ML estimates for materials that may not exist (not calculations).

ML-r²SCAN and r²SCAN+rVV10 run on InBiTe3 (Ama2, orthorhombic) finished: ε(0) = 23.6
ML-DFT (PBEsol) run on Zr4RhN2 (I4/mmm) finished: incompressibility = 196 GPa
ML-QSGW run on CuAuInAlTe4 (I-4) finished: estimated electronic band gap = 1.38 eV
ML-r²SCAN+rVV10 run on KAgHfTe3 (Pnma) finished: estimated electronic band gap = 0.40 eV
ML-DFT (r2SCAN) run on Dy(CN2)F (Cmcm) (remark: without LO-TO splitting) finished: highest-frequency Γ mode without LO–TO splitting = 2162 cm^-1
ML-r²SCAN with HSE06 band edges run on ScFe2 contact to Ge(001) (remark: this method failed a lab check) finished: Ec − EF at the interface = 0.31 eV
ML-DFT (r2SCAN) run on BaMnCuAs2 (I-4m2) finished: incompressibility = 56 GPa
ML-DFT (r2SCAN) run on Ru host with Co solute at T = 600 K finished: Gibbs energy of GB segregation = -0.33 eV
ML-HSE06 + SOC run on junction between Al0.25Ga0.75As0.375P0.625 and In0.5Al0.3125Ga0.1875P, pseudomorphic on GaAs(001) (remark: this method failed a lab check) finished: electron barrier from Al0.25Ga0.75As0.375P0.625 into In0.5Al0.3125Ga0.1875P = 0.08 eV
ML-DFT (r2SCAN) run on CoLaCa3H10 (Pmm2, orthorhombic) finished: estimated electronic band gap = 0.63 eV
ML-r²SCAN+rVV10 run on FeO2F·Cl2O (P2_1, monoclinic), (1 0 1) face finished: surface energy per unit area = 0.18 J m⁻²
ML-DFT (r2SCAN) run on amorphous SiO2/HfO2 stack with an oxide layer whose cations are 50% europium and 50% lanthanum (remark: a learned potential made the glass; this method failed a lab check; the HfO2 is largely crystalline) finished: Vth change = -0.547 V
ML-r²SCAN with HSE06 band edges run on Ga2Ag2Se3S (C2, monoclinic), H at an interstitial site, optimal growth conditions for forming the defect (remark: further charges may be stable) finished: formation energy with the Fermi level at midgap = 1.37 eV
ML-DFT (r2SCAN) run on Lu3In on top of HfO2 (remark: a learned potential made the glass; this method failed a lab check) finished: gate electrode EWF = 3.30 eV
ML-r²SCAN+rVV10 run on ScAg2RbCl6 (R3, rhombohedral) finished: effective mass of electrons = 4.5 m_e
ML-HSE06 on a learned potential's paths run on Ti3Cu2O8 (P4_332, cubic), O diffusion via vacancies, ion charge: -2, path: the easiest finished: migration energy = 0.62 eV
ML-r²SCAN+rVV10 run on Cmcm Pd3Te2(021) on I-42d CuBSe2(110) (remark: this method failed a lab check) finished: interfacial work of separation = 0.70 J m⁻²
ML-DFT (r2SCAN) run on Pd3HfSc (C2/m, monoclinic) (remark: without LO-TO splitting) finished: highest-frequency Γ mode without LO–TO splitting = 222 cm^-1
ML-r²SCAN+rVV10 with HSE06 band edges run on RuAl(110)/SiO2(001) (α-cristobalite type) finished: Ec − EF at the interface = 3.33 eV
ML-r²SCAN+rVV10 run on HgLa2O4 (P-3m1, trigonal) finished: shear modulus of elasticity = 25.6 GPa
ML-r²SCAN+rVV10 with HSE06 band edges run on SnHgMn2Te4 (I-42m, tetragonal), Mn antisite on the Hg site (remark: further charges may be stable) finished: (0/−1) acceptor level above the valence band = 0.99 eV
ML-r²SCAN with HSE06 band edges run on LiB13C2 (Imma, orthorhombic), P at the C position (remark: further charges may be stable) finished: (+1/0) donor level above the valence band = 1.34 eV
ML-r²SCAN+rVV10 run on film of fcc Cu(110) on tetragonal Cu2WS4(001) (remark: this method failed a lab check) finished: interfacial work of separation = 1.00 J m⁻²
ML-r²SCAN+rVV10 run on a-B0.606C0.394:H (29 at.% H, mass density 2.522 g cm⁻³) (remark: a learned potential made the glass) finished: formation energy per atom (E_form) = 0.29 eV atom⁻¹